ML-r2SCAN meta-GGA gives Sc5Sn3 on ZnS(110) an energy per unit interface area of -1.23 J m-2.

an ML model of the study of adsorption in HSE06 (starting from r2SCAN's structures) gives the (110) surface of Ge1 Ti1 (F4̄3m, No. 216) a CO adsorption energy (HSE06) of -1.40 eV.

ML-r2SCAN meta-GGA gives C1 Hf1 Zr1 (C2/m, No. 12) a Drude plasma frequency of 3.49 eV.

ML-r2SCAN meta-GGA predicts that the (110) surface of N2 O1 Pd6 (Pnnm, No. 58) has a surface energy σ of 1.18 J m-2.

ML-HSE06 hybrid DFT gives As1 Se1 Sn3 Te1 (P2₁/m, No. 11) a predicted band gap Eg of 0.00 eV.

ML-r2SCAN and r2SCAN+rVV10 gives Ag1 Nb1 O7 S2 (Cmcm, No. 63) a static relative permittivity of 16.7.

ML-r2SCAN meta-GGA predicts that the (112) surface of B1 Os2 (I4/m, No. 87) has a surface energy σ of 2.66 J m-2.

ML-r2SCAN with HSE06 band edges predicts that Cl_O in Al2 O5 Si1 (P1̄, No. 2) (under the most favorable growth conditions for the defect) (remark: further charges may be stable) has a defect formation energy E^f for a mid-gap Fermi level of 2.83 eV.

ML-r2SCAN+rVV10 with HSE06 band edges gives orthorhombic ScSi(010)/TiO₂(101) (P4₂/mnm) (remark: this method failed a lab check) an n-type Schottky barrier height of 0.45 eV.

ML-GGA-PBEsol gives Nb21 O23 (P4/mmm, No. 123) a bulk modulus of 261 GPa.

ML-r2SCAN+rVV10 predicts that a film of Ni(001) on Pd₂Si(0001) (remark: this method failed a lab check) has an interfacial work of separation of 3.56 J m-2.

ML-r2SCAN meta-GGA gives V_N× in Ba4 N4 Zr1 (P1̄, No. 2) (N-rich growth conditions) an E_f of 2.38 eV.